Estimates, from a fitted model

compound | ML-estimated bandgap [eV]
Co2S3 = 0.52
Ba0.23Sr0.77Si2 (barium strontium silicide) (Pnma) = 1.1
RbYGeS4 = 3.2
Eu8Hf2Se13 (europium hafnium selenide) = 1.2
BaAg2Sn0.95Ge0.05S4 = 1.8
Na2BiO3 (sodium bismuth oxide) = 1.9
S3MoSr = 1.1
Cd3Sb3As5 = 0.59
Hg0.043Zn0.817Se (mercury zinc selenide) = 2.2
Ba6In2SnSe11 (barium indium tin selenide) = 2.1
Ba1.7Sr0.3In2Se5 (barium strontium indium selenide) = 2.2
Imm2 Ag2GeSe2.28O0.72 = 1.4
Ba0.1Sr0.9O (barium strontium oxide) = 5.3
Ca2Cd0.98Zn0.02P2 = 2.0
Zr0.36Ti0.64Se2 (zirconium titanium selenide) = 0.21
Co0.8Fe0.2Br2 (cobalt iron bromide) = 3.5